Q: What does an ML model of a dielectric-dependent hybrid + SOC give for a SrZr0.25Ge0.75O3/Ba0.5Pb0.5HfO3 heterostructure on a (001) PbSn0.5Ti0.5O3 substrate (remark: this method failed a lab check)?
A: The conduction band offset E_c(Ba0.5Pb0.5HfO3) − E_c(SrZr0.25Ge0.75O3) is 0.27 eV.

Q: What does ML-r2SCAN+rVV10 give for a neutral Ga vacancy in ordered Ga0.8In0.2Sb (R3m) (gallium chemical potential at its upper limit)?
A: The E_f is 1.81 eV.

Q: What does ML-r2SCAN+rVV10 give for Ir(111) on V-ended V3Si(111) (A15 structure) (remark: this method failed a lab check)?
A: The work of interfacial separation per unit area is 5.25 J/m2.

Q: What does ML-HSE06 hybrid DFT give for Fe5AsWN5O8 (Pm-3m)?
A: The high-frequency dielectric constant is 5.44.

Task: estimate the ML-r2SCAN+rVV10 result for La2NdInSe6 (P2_1/c) (T = 300 K).
Answer: lattice thermal conductivity without isotope scattering 1.00 W/mK

Task: estimate the ML-r2SCAN meta-GGA result for CoNiSi (Pnma) (remark: without LO-TO splitting).
Answer: ω_max(Γ) 414 cm-1

Q: What does ML-r2SCAN meta-GGA give for a (2 0 1)-oriented surface of Mn3Cu6Ge2Te8 (Cmmm)?
A: The surface energy per unit area is 0.31 J/m2.

Task: estimate the ML-HSE06 + SOC result for a GaSb/In0.875Al0.125As0.8125Sb0.1875 heterostructure on a (110) GaSb substrate (remark: this method failed a lab check).
Answer: conduction band offset E_c(In0.875Al0.125As0.8125Sb0.1875) − E_c(GaSb) -0.74 eV